a-SiO2/(Nd,Ac)O_x/a-HfO2 (Nd:Ac = 75:25 in the interlayer) by ML-r2SCAN meta-GGA (remark: a learned potential made the glass; this method failed a lab check; the HfO2 is largely crystalline) -> threshold shift -0.590 V
a-SiO2/(Ca,Dy)O_x/a-HfO2 (Ca:Dy = 50:50 in the interlayer) by ML-r2SCAN meta-GGA (remark: a learned potential made the glass; this method failed a lab check; the HfO2 is largely crystalline) -> threshold shift -0.663 V
amorphous SiO2/HfO2 gate stack with 10.9×10¹⁴ cations/cm² in its 50% Ge–50% Y oxide dipole layer by ML-r2SCAN meta-GGA (remark: a learned potential made the glass; this method failed a lab check; the HfO2 is largely crystalline) -> threshold shift -0.190 V
a-SiO2/(B,Tm)O_x/a-HfO2 (B:Tm = 50:50 in the interlayer) by ML-r2SCAN meta-GGA (remark: a learned potential made the glass; this method failed a lab check; the HfO2 is largely crystalline) -> threshold shift -0.191 V
a-SiO2/(Ti,Ga)O_x/a-HfO2 (Ti:Ga = 75:25 in the interlayer) by ML-r2SCAN meta-GGA (remark: a learned potential made the glass; this method failed a lab check; the HfO2 is largely crystalline) -> threshold shift -0.010 V
a-SiO2/(Ra,Sc)O_x/a-HfO2 (Ra:Sc = 75:25 in the interlayer) by ML-r2SCAN meta-GGA (remark: a learned potential made the glass; this method failed a lab check; the HfO2 is largely crystalline) -> threshold shift -0.915 V
a-SiO2/(Ba,Sc)O_x/a-HfO2 (Ba:Sc = 75:25 in the interlayer) by ML-r2SCAN meta-GGA (remark: a learned potential made the glass; this method failed a lab check; the HfO2 is largely crystalline) -> threshold shift -1.135 V
a-SiO2/(Ag,Be)O_x/a-HfO2 (Ag:Be = 75:25 in the interlayer) by ML-r2SCAN meta-GGA (remark: a learned potential made the glass; this method failed a lab check; the HfO2 is largely crystalline) -> threshold shift -0.816 V
a-SiO2/(Sc,Ra)O_x/a-HfO2 (Sc:Ra = 50:50 in the interlayer) by ML-r2SCAN meta-GGA (remark: a learned potential made the glass; this method failed a lab check; the HfO2 is largely crystalline) -> threshold shift -0.690 V
a-SiO2/(Ba,Al)O_x/a-HfO2 (Ba:Al = 75:25 in the interlayer) by ML-r2SCAN meta-GGA (remark: a learned potential made the glass; this method failed a lab check; the HfO2 is largely crystalline) -> threshold shift -1.076 V
a-SiO2/(Mo,In)O_x/a-HfO2 (Mo:In = 75:25 in the interlayer) by ML-r2SCAN meta-GGA (remark: a learned potential made the glass; this method failed a lab check; the HfO2 is largely crystalline) -> threshold shift -0.233 V
a-SiO2/(Th,Mg)O_x/a-HfO2 (Th:Mg = 75:25 in the interlayer) by ML-r2SCAN meta-GGA (remark: a learned potential made the glass; this method failed a lab check; the HfO2 is largely crystalline) -> threshold shift -0.387 V
amorphous SiO2/HfO2 with an oxide layer of 50% Ce and 50% Nb by ML-r2SCAN meta-GGA (remark: a learned potential made the glass; this method failed a lab check; the HfO2 is largely crystalline) -> threshold shift -0.437 V
amorphous SiO2/HfO2 with an oxide layer of 50% Pm and 50% Ti by ML-r2SCAN meta-GGA (remark: a learned potential made the glass; this method failed a lab check; the HfO2 is largely crystalline) -> threshold shift -0.282 V
a-SiO2/(Yb,Li)O_x/a-HfO2 (Yb:Li = 75:25 in the interlayer) by ML-r2SCAN meta-GGA (remark: a learned potential made the glass; this method failed a lab check; the HfO2 is largely crystalline) -> threshold shift -0.505 V
a-SiO2/(Gd,La)O_x/a-HfO2 (Gd:La = 75:25 in the interlayer) by ML-r2SCAN meta-GGA (remark: a learned potential made the glass; this method failed a lab check; the HfO2 is largely crystalline) -> threshold shift -0.506 V
a-SiO2/(B,Bi)O_x/a-HfO2 (B:Bi = 50:50 in the interlayer) by ML-r2SCAN meta-GGA (remark: a learned potential made the glass; this method failed a lab check; the HfO2 is largely crystalline) -> threshold shift -0.603 V
a-SiO2/(Ho,Sn)O_x/a-HfO2 (Ho:Sn = 75:25 in the interlayer) by ML-r2SCAN meta-GGA (remark: a learned potential made the glass; this method failed a lab check; the HfO2 is largely crystalline) -> threshold shift -0.283 V
amorphous SiO2–HfO2 dielectric stack incorporating an interlayer of boron oxide by ML-r2SCAN meta-GGA (remark: a learned potential made the glass; this method failed a lab check; the HfO2 is largely crystalline) -> threshold shift -0.140 V
a-SiO2/(Ta,P)O_x/a-HfO2 (Ta:P = 75:25 in the interlayer) by ML-r2SCAN meta-GGA (remark: a learned potential made the glass; this method failed a lab check; the HfO2 is largely crystalline) -> threshold shift -0.307 V
a-SiO2/(Ge,Ga)O_x/a-HfO2 (Ge:Ga = 75:25 in the interlayer) by ML-r2SCAN meta-GGA (remark: a learned potential made the glass; this method failed a lab check; the HfO2 is largely crystalline) -> threshold shift -0.006 V
a-SiO2/(Sc,Tc)O_x/a-HfO2 (Sc:Tc = 75:25 in the interlayer) by ML-r2SCAN meta-GGA (remark: a learned potential made the glass; this method failed a lab check; the HfO2 is largely crystalline) -> threshold shift -0.215 V
a-SiO2/(P,Sr)O_x/a-HfO2 (P:Sr = 75:25 in the interlayer) by ML-r2SCAN meta-GGA (remark: a learned potential made the glass; this method failed a lab check; the HfO2 is largely crystalline) -> threshold shift -0.615 V
a-SiO2/(Be,Tm)O_x/a-HfO2 (Be:Tm = 50:50 in the interlayer) by ML-r2SCAN meta-GGA (remark: a learned potential made the glass; this method failed a lab check; the HfO2 is largely crystalline) -> threshold shift -0.133 V
a-SiO2/(Sc,Te)O_x/a-HfO2 (Sc:Te = 50:50 in the interlayer) by ML-r2SCAN meta-GGA (remark: a learned potential made the glass; this method failed a lab check; the HfO2 is largely crystalline) -> threshold shift -0.478 V
a-SiO2/(Y,Ta)O_x/a-HfO2 (Y:Ta = 50:50 in the interlayer) by ML-r2SCAN meta-GGA (remark: a learned potential made the glass; this method failed a lab check; the HfO2 is largely crystalline) -> threshold shift -0.194 V
a-SiO2/(Mo,Sm)O_x/a-HfO2 (Mo:Sm = 75:25 in the interlayer) by ML-r2SCAN meta-GGA (remark: a learned potential made the glass; this method failed a lab check; the HfO2 is largely crystalline) -> threshold shift -0.301 V
a-SiO2/(Ag,Li)O_x/a-HfO2 (Ag:Li = 75:25 in the interlayer) by ML-r2SCAN meta-GGA (remark: a learned potential made the glass; this method failed a lab check; the HfO2 is largely crystalline) -> threshold shift -0.979 V
a-SiO2/(Mo,Pm)O_x/a-HfO2 (Mo:Pm = 50:50 in the interlayer) by ML-r2SCAN meta-GGA (remark: a learned potential made the glass; this method failed a lab check; the HfO2 is largely crystalline) -> threshold shift -0.354 V
a-SiO2/(V,Ra)O_x/a-HfO2 (V:Ra = 75:25 in the interlayer) by ML-r2SCAN meta-GGA (remark: a learned potential made the glass; this method failed a lab check; the HfO2 is largely crystalline) -> threshold shift -0.601 V
amorphous SiO2/HfO2 with an oxide layer of 75% Gd and 25% Ca by ML-r2SCAN meta-GGA (remark: a learned potential made the glass; this method failed a lab check; the HfO2 is largely crystalline) -> threshold shift -0.592 V
amorphous SiO2–HfO2 dielectric stack incorporating an interlayer of thorium oxide by ML-r2SCAN meta-GGA (remark: a learned potential made the glass; this method failed a lab check; the HfO2 is largely crystalline) -> threshold shift -0.413 V